Predictions of a model fitted to DFT for real and hypothetical materials:

Si33.4La3Sc1.5O39.1N23 glass by an ML model of a learned potential => dens. 3.02 g/cm3
monoclinic Pt4FeNb(010) surface in C2/m, no. 12 by ML-DFT-r2SCAN => specific surface energy 2.12 J m⁻²